| Formula | Space group | Theory | Result |
|---|---|---|---|
| MgAu4Zn3 | P4/mmm | ML-r2SCAN meta-GGA | least unscreened plasma energy over polarisations 8.53 eV |
| CaHfNb2O8 | C2/c | ML-HSE06 hybrid DFT | estimated least direct gap 5.31 eV |
| LaZr2Fe3Ni11 | R-3m | ML-r2SCAN meta-GGA | reflectance (dip in reflectance) 57.2 % |
| Y2NiGa3 | Cm | ML-r2SCAN meta-GGA | interband ε2 (5 eV) 9.3 |